Calculated results with some random noise added

B on the C site paired with a C vacancy in the -1 charge state in SiC (space group P63mc) (4H) was studied in approximate r2SCAN, where its migration barrier (within the (0 0 1) plane) equals 4.36 eV.
Within approximate HSE06, migration of interstitial Li in ZrSiO4 (space group I41/amd) (zircon-type, charge +1) is found to have a long-range migration barrier (along [0 0 1]) of 0.09 eV.
Within approximate r2SCAN, the interstitial Fe atom [+1] in SiGe, ordered as zinc blende (the real alloy is random) (unpaired electrons: 3) (remark: The search reached its limit of time before it had tried every likely hop, so a lower path is likelier than usual) is found to have a kinetic barrier to long-range diffusion (in all three dimensions) of 0.21 eV.
Ga on interstitial sites carrying total charge +3 in La2O3 (space group P-3m1) (hexagonal) was studied in approximate r2SCAN (remark: The lowest form's or the saddle's largest moves, in the smaller cell and then in HSE06, add up to over 0.8 Å, so HSE06's value is less sure), where its long-range migration barrier (within the (0 0 1) plane) equals 0.94 eV.
Within approximate r2SCAN, Co(i)(+1) in ZnTe (zinc-blende, unpaired electrons: 2) (remark: The search reached its limit of time before it had tried every likely hop, so a lower path is likelier than usual) is found to have a migration barrier (in all three dimensions) of 0.22 eV.
Co interstitial, q = +1 in SnO (space group P4/nmm) (tetragonal, unpaired electrons: 2) was studied in approximate r2SCAN, where its migration barrier (within the (0 0 1) plane) equals 0.52 eV.
Within approximate r2SCAN, Cu(W) diffusing via V(W) in W (space group Im-3m) (bcc) is found to have a migration energy (in all three dimensions) of 1.63 eV.
F in interstitial configuration in fcc Ag was studied in approximate r2SCAN, where its migration energy (in all three dimensions) equals 0.63 eV.
Migration of interstitial argon in Sc2O3 (space group Ia-3) (bixbyite, charge 0) was studied in approximate HSE06, where its migration barrier (in all three dimensions) equals 2.99 eV.
As migration by the interstitial mechanism in Cu2O (space group Pn-3m) (cuprite, charge -1) was studied in approximate r2SCAN (remark: The lowest form's or the saddle's largest moves, in the smaller cell and then in HSE06, add up to over 0.8 Å, so HSE06's value is less sure), where its migration energy (in all three dimensions) equals 0.54 eV.
The C interstitial carrying total charge 0 in BN (zinc-blende) was studied in approximate HSE06, where its migration barrier (in all three dimensions) equals 1.75 eV.
Within approximate r2SCAN, Cl_int in the -1 charge state in ZrO2 (space group P21/c) (monoclinic) (remark: The r2SCAN search in 240 sites also met a path whose top is at only about 1.1 eV) is found to have an activation energy for migration (within the (1 0 0) plane) of 1.82 eV.
The interstitial Zn atom, q = 0 in Y2O3 (bixbyite) was studied in approximate r2SCAN (remark: In r2SCAN a form with the displaced host atom further from the guest, or the host further rearranged, lies up to 0.4 eV below the lowest compact form), where its long-range migration barrier (in all three dimensions) equals 0.11 eV.
Within approximate r2SCAN, Zr hopping via vacancies in Al2O3 (space group C2/m) (θ-phase, on Al's site, paired with a vacancy of Al, charge -2) is found to have a migration energy (along [0 1 0]) of 2.5 eV.
Within approximate r2SCAN, Sc substituting Zn and migrating via a Zn vacancy in the -1 charge state in ZnSe (zinc-blende) is found to have a migration barrier (in all three dimensions) of 1.38 eV.
Nickel migration by the interstitial mechanism in Ga2O3 (space group C2/m) (β-phase, charge +1, unpaired electrons: 1) was studied in approximate r2SCAN, where its hopping barrier for long-range diffusion (along [0 1 0]) equals 0.04 eV.
Within approximate r2SCAN, the Ag interstitial [0] in Si2N2O (orthorhombic, unpaired electrons: 1) is found to have an activation energy for migration (along [0 0 1]) of 0.2 eV.
The interstitial As atom in the +3 charge state in MgO (space group Fm-3m) (rock-salt) was studied in approximate r2SCAN, where its hopping barrier for long-range diffusion (in all three dimensions) equals 1.86 eV.
Within approximate r2SCAN, interstitial B in fcc Pt is found to have an activation energy for migration (in all three dimensions) of 2 eV.
Mg migration by the interstitial mechanism in LaAlO3 (space group R-3c) (rhombohedral, charge +2) was studied in approximate r2SCAN (remark: 2 of the search's elastic bands or relaxations gave no result, which could hide a lower path), where its migration barrier (in all three dimensions) equals 0.73 eV.
The Ar interstitial in the 0 charge state in GeO2 (space group P3121) (α-quartz) was studied in approximate r2SCAN, where its kinetic barrier to long-range diffusion (along [0 0 1]) equals 0.3 eV.
Within approximate HSE06, the K interstitial, q = +1 in zinc-blende GaP is found to have a migration barrier (in all three dimensions) of 0.92 eV.
Sn on interstitial sites [+4] in Y3Al5O12 (space group Ia-3d) (garnet) was studied in approximate HSE06 (remark: r2SCAN's barrier changed by -0.30 eV from the smaller supercell to the larger, so it may not be converged in the cell's size; In r2SCAN a form with the displaced host atom further from the guest, or the host further rearranged, lies up to 0.2 eV below the lowest compact form), where its rate-limiting migration barrier (in all three dimensions) equals 2.11 eV.
Cl migration by the vacancy mechanism in In2O3 (space group Ia-3) (bixbyite, on O's site, paired with a vacancy of O, charge +3) was studied in approximate r2SCAN, where its kinetic barrier to long-range diffusion (in all three dimensions) equals 2.58 eV.